1. ZnPtSn in I4mm, #107: ML-DFT (r2SCAN) plasma frequency 6.86 eV
2. CsLiGa in Pnma, #62: ML-DFT (r2SCAN) plasma frequency 2.11 eV
3. BaRhAs in P6̄m2, #187: ML-r2SCAN+rVV10 plasma frequency 4.24 eV
4. CaLa7Ga4Sn12Bi16 in P4/mmm: ML-DFT (r2SCAN) plasma frequency 4.56 eV
5. BaCaInN in Cmcm, #63: ML-DFT (r2SCAN) plasma frequency 2.30 eV
6. SrIrSi in P213: ML-DFT (r2SCAN) plasma frequency 3.40 eV
7. Ca₂Sc₃Ga₆Cu₃₁Pd₈ in P1, #1: ML-DFT (r2SCAN) plasma frequency 3.53 eV
8. ScTiCo in P4/nmm: ML-DFT (r2SCAN) plasma frequency 3.52 eV
9. Sc₂Ti in C2/m, #12: ML-DFT (r2SCAN) plasma frequency 1.84 eV
10. Fe₁₇Pt₂ in Fmmm, #69: ML-DFT (r2SCAN) plasma frequency 5.20 eV
11. Sr₂RhPdU₄ in P2₁/m, #11: ML-r2SCAN+rVV10 plasma frequency 1.76 eV
12. Bi2Se in P-3m1: ML-DFT (r2SCAN) plasma frequency 1.85 eV
13. HfNi₅P₂ in Immm, #71: ML-DFT (r2SCAN) plasma frequency 3.26 eV
14. K₂Sr₂Cu₃AgSn₄Hg₇ in P4̄m2, #115: ML-DFT (r2SCAN) plasma frequency 3.82 eV
15. Cu6ZnGa in Pm-3: ML-DFT (r2SCAN) plasma frequency 7.26 eV
16. Mo2MnB2 in P4/mbm: ML-DFT (r2SCAN) plasma frequency 3.24 eV
17. CaRh₂Sb₂ in C2/m, #12: ML-DFT (r2SCAN) plasma frequency 3.88 eV
18. Th₂Cr₂Ni₉Sn₂Pt₉ in R3m, #160: ML-DFT (r2SCAN) plasma frequency 2.14 eV
19. W2Fe2NiIrAl2 in P-4m2: ML-DFT (r2SCAN) plasma frequency 2.75 eV
20. CuBa in C2/m, #12: ML-DFT (r2SCAN) plasma frequency 2.63 eV
21. thorium monotelluride (ThTe) in P6₃/mmc, #194: ML-DFT (r2SCAN) plasma frequency 2.98 eV
22. Lu3NbAl2N2 in P3m1: ML-DFT (r2SCAN) plasma frequency 3.40 eV
23. LuCuAl₄ in I4/mmm, #139: ML-DFT (r2SCAN) plasma frequency 5.15 eV
24. W₂CrB₂ in P4/mbm, #127: ML-DFT (r2SCAN) plasma frequency 3.86 eV